Estimates for ideal, clean interfaces

Pnnm PtGe2(010) on I41/amd Sn(101) by surrogate r2SCAN+rVV10 → work of separation 1.56 J m-2
ScRh3(100) (Pm-3m)/LaZn5(0001) (P6/mmm) by surrogate r2SCAN+rVV10 → work of separation 4.15 J m-2
As(0001) (R-3m)/Ga(111) (Cmce) by surrogate r2SCAN+rVV10 → work of separation 0.79 J m-2
TaB(010) (Cmcm)/Zr2Se(010) (Pnnm) by surrogate r2SCAN+rVV10 → work of separation 3.95 J m-2
Mg(0001) (P63/mmc)/LaMg3(111) (Fm-3m) by surrogate r2SCAN+rVV10 → work of separation 1.53 J m-2
YbPd(111) (Pm-3m)/Hf(10-10) (P63/mmc) by surrogate r2SCAN+rVV10 → work of separation 3.32 J m-2
CuAlS2(101) (I-42d)/SiS2(010) (Ibam) by surrogate r2SCAN+rVV10 → work of separation 0.35 J m-2
NbPd3(112) (I4/mmm)/SrCaSi(001) (Pnma) by surrogate r2SCAN+rVV10 (remark: this method failed a lab check: work of separation) → work of separation 2.22 J m-2
P-31m Ta2N(0001) on Pa-3 PdSb2(111) by surrogate r2SCAN+rVV10 → work of separation 3.4 J m-2
NbSe2(0001) (P63/mmc)/WSi2(101) (I4/mmm) by surrogate r2SCAN+rVV10 → work of separation 1.07 J m-2
LiGa(100) (Fd-3m)/TaIr3(100) (Pm-3m) by surrogate r2SCAN+rVV10 → work of separation 3.91 J m-2
Cu2ZnSnSe4(001) (I-4)/Ge(100) (Fd-3m) by surrogate r2SCAN+rVV10 → work of separation 1.33 J m-2
SrCaGe(001) (Pnma)/MoTe2(0001) (P63/mmc) by surrogate r2SCAN+rVV10 → work of separation 0.61 J m-2
Fm-3m YSb(100) on Ima2 Ba2In2O5(100) by surrogate r2SCAN+rVV10 (remark: this method failed a lab check: work of separation) → work of separation 1.44 J m-2
Li(110) on a Li-ended γ-LiAlO2-type LiAlO2(101) substrate by surrogate r2SCAN+rVV10 (remark: this method failed a lab check: a work of adhesion's change between two substrates) → work of separation 0.86 J m-2
Cu3TaTe4(100) (P-43m)/CsBr(100) (Pm-3m) by surrogate r2SCAN+rVV10 → work of separation 0.42 J m-2